Machine-learning estimates, not calculations

rock-salt LiI (110) with a monoclinic BaBiO3 (111) overlayer by surrogate r²SCAN+rVV10 → ideal work of separation 0.7 J/m2
trigonal BaMg2P2 (10-11) with a rhombohedral KBrO3 (11-20) overlayer by surrogate r²SCAN+rVV10 → ideal work of separation 0.6 J/m2
M'-GdTaO4 (11-1) with a trigonal CaMg2N2 (10-11) overlayer by surrogate r²SCAN+rVV10 → ideal work of separation 1.1 J/m2
Im-3m Cs(111) on Pm-3m AuZn(111) by surrogate r²SCAN+rVV10 → ideal work of separation 1.1 J/m2
monoclinic NbTe2 (20-1) with a body-centered tetragonal In (110) overlayer by surrogate r²SCAN+rVV10 → ideal work of separation 0.6 J/m2
tetragonal BiOI (001) with an orthorhombic ZrPtGe (100) overlayer by surrogate r²SCAN+rVV10 (remark: this method failed a lab check: work of separation) → ideal work of separation 1.2 J/m2
tetragonal Ba2HfS4 (001) with an orthorhombic IrGe (101) overlayer by surrogate r²SCAN+rVV10 (remark: this method failed a lab check: work of separation) → ideal work of separation 0.8 J/m2
trigonal Sm2O2S (01-11) with a bcc Ta (110) overlayer by surrogate r²SCAN+rVV10 (remark: this method failed a lab check: work of separation) → ideal work of separation 2.2 J/m2
orthorhombic SnS (100) with a MAX-phase Ti2AlN (0001) overlayer by surrogate r²SCAN+rVV10 (remark: this method failed a lab check: work of separation) → ideal work of separation 3.1 J/m2
hexagonal MgTe (10-10) with an AlB2-type ThNi2 (10-10) overlayer by surrogate r²SCAN+rVV10 (remark: this method failed a lab check: work of separation) → ideal work of separation 1.6 J/m2
trigonal BaMg2As2 (10-11) with a cubic HfRu (110) overlayer by surrogate r²SCAN+rVV10 (remark: this method failed a lab check: work of separation) → ideal work of separation 1.4 J/m2
hexagonal Ru2B3 (10-12) with a hexagonal Hf2S (0001) overlayer by surrogate r²SCAN+rVV10 → ideal work of separation 5 J/m2